Machine-learning estimates, not calculations

| formula | method | remark | result |
|---|---|---|---|
| LiNbO3(11−20) with a RuAl(110) overlayer | estimated r2SCAN+rVV10 | this method failed a lab check: a work of adhesion's change between two substrates | ideal work of separation (W_sep) 1.54 J/m2 |
| hexagonal Ti5Si3(10-10)/antiperovskite Sr3BiN(110) interface | estimated r2SCAN+rVV10 | this method failed a lab check: work of separation | separation work 2.07 J/m2 |
| Sc2O3(110) with a CuPd(110) overlayer | estimated r2SCAN+rVV10 | this method failed a lab check: a work of adhesion's change between two substrates | ideal work of separation (W_sep) 1.21 J/m2 |
| L12 ScRh3(110)/cubic ZrO2(111) interface | estimated r2SCAN+rVV10 | this method failed a lab check: work of separation | separation work 1.68 J/m2 |
| Pb(111) on CdF2(110) (fluorite structure) | estimated r2SCAN+rVV10 | this method failed a lab check: a work of adhesion's change between two substrates | ideal work of separation (W_sep) 0.65 J/m2 |
| P-421c Pd4Se(001) on Pm-3m K3OI(100) | estimated r2SCAN+rVV10 | this method failed a lab check: work of separation | separation work 1.76 J/m2 |
| tetragonal CoSn2(110)/kagome CoSn(0001) interface | estimated r2SCAN+rVV10 | - | separation work 3.34 J/m2 |
| orthorhombic SrNbO3(010)/hexagonal Ni3N(10-11) interface | estimated r2SCAN+rVV10 | - | separation work 3.03 J/m2 |
| orthorhombic IrGe(001)/orthorhombic Nb3B4(001) interface | estimated r2SCAN+rVV10 | - | separation work 3.85 J/m2 |
| Pm-3m PaIr3(110) on I4mm BaSrTi2O6(100) [perovskite (110)] | estimated r2SCAN+rVV10 | this method failed a lab check: work of separation | separation work 2.12 J/m2 |
| P-6m2 MoC(10-10) on Ia-3 Dy2O3(110) | estimated r2SCAN+rVV10 | this method failed a lab check: work of separation | separation work 1.35 J/m2 |
| cubic Cs2GeF6(111)/perovskite YScO3(110) interface | estimated r2SCAN+rVV10 | - | separation work 0.53 J/m2 |
| I4/mmm La2BiO2(103) on P63/mmc Zr(10-11) | estimated r2SCAN+rVV10 | - | separation work 2.16 J/m2 |
| orthorhombic PtF4(010)/rhombohedral Ba2PCl(0001) interface | estimated r2SCAN+rVV10 | - | separation work 2.04 J/m2 |
| Fm-3m Al(110) on Cmcm YGe3(010) | estimated r2SCAN+rVV10 | - | separation work 2.22 J/m2 |
| hexagonal PtSn(10-10)/Chevrel-phase Mo3Te4(11-20) interface | estimated r2SCAN+rVV10 | - | separation work 0.87 J/m2 |
| cubic Nb3Sn(110)/orthorhombic Sc2Se3(001) interface | estimated r2SCAN+rVV10 | this method failed a lab check: work of separation | separation work 2.16 J/m2 |
| cubic SrMg(111)/cubic AlAs(110) interface | estimated r2SCAN+rVV10 | this method failed a lab check: work of separation | separation work 1.29 J/m2 |
| monoclinic Pd5B2(100)/orthorhombic ScGe(001) interface | estimated r2SCAN+rVV10 | - | separation work 3.15 J/m2 |
| orthorhombic Ti3B4(001)/cubic ScPdSb(110) interface | estimated r2SCAN+rVV10 | this method failed a lab check: work of separation | separation work 2.39 J/m2 |
| hexagonal Nb3S4(10-10)/hexagonal GaN(10-10) interface | estimated r2SCAN+rVV10 | this method failed a lab check: work of separation | separation work 1.37 J/m2 |
| benitoite-type BaTiSi3O9(0001)/hexagonal MoS2(0001) interface | estimated r2SCAN+rVV10 | - | separation work 0.34 J/m2 |
| loellingite FeAs2(010)/P-AuBr(001) interface | estimated r2SCAN+rVV10 | - | separation work 0.21 J/m2 |
| Im-3m Nb(110) on Pnma PrScO3(100) | estimated r2SCAN+rVV10 | this method failed a lab check: work of separation | separation work 2.1 J/m2 |